MgZrNi2Bi2 [I-42d, No. 122], (1 0 2)-oriented surface, from the bulk band edges
functional: ML-r2SCAN
valence band maximum below the vacuum level: 3.89 eV

SrCaCd4As4 [I41/acd], temperature: 300
functional: ML-r2SCAN
isotropic average of the lattice thermal conductivity tensor at 300 K without isotopic disorder (phonon Boltzmann equation, r2SCAN meta-GGA): 0.86 W/mK

AgY3F10 [Fm-3m, No. 225], Hf atom occupying an Y lattice site (Hf_Y)
functional: ML-r2SCAN with HSE06 band edges
remark: further charges may be stable
(0/-1) level relative to the valence band maximum: 5.12 eV

Ca3PN(100) [Pm-3m] covered by GdTaO4(010) [P2/c]
functional: ML-r2SCAN+rVV10
remark: this method failed a lab check
interface separation energy: 1.14 J m⁻²